Properties predicted by machine learning for materials that may not exist (not first-principles results)

[ML-r²SCAN+rVV10] PtRb₂Br₆ (Fm3̄m): mean phonon frequency = 105 cm-1
[ML-r²SCAN+U] Fe₄Mn₂Si₂P₂O₁₅ (I4̄2d): mean phonon frequency = 448 cm-1
[ML-r2SCAN] SnLi₂TeO₆ (R3): mean phonon frequency = 397 cm-1
[ML-r²SCAN+rVV10] YAuSe₂ (C2/m): mean phonon frequency = 124 cm-1
[ML-r2SCAN] H2CdO4 (I41/amd): mean phonon frequency = 749 cm-1
[ML-r2SCAN] Ir₆Ni₂TiHo₆ (Fm3̄m): mean phonon frequency = 124 cm-1
[ML-r2SCAN] Na7HoCr2Fe21O40 (P-4): mean phonon frequency = 346 cm-1
[ML-r²SCAN+U] Al₂CaO₄ (P4₁22): mean phonon frequency = 440 cm-1
[ML-r2SCAN] BeMg₃S₄ (Pmn2₁): mean phonon frequency = 281 cm-1
[ML-r²SCAN+U] Os₂CuO₆ (Im3̄m): mean phonon frequency = 370 cm-1
[ML-r²SCAN+rVV10] CoAu₂PTe₄ (I4̄): mean phonon frequency = 133 cm-1
[ML-r²SCAN+U] NiZn₅O₆ (C2/m): mean phonon frequency = 289 cm-1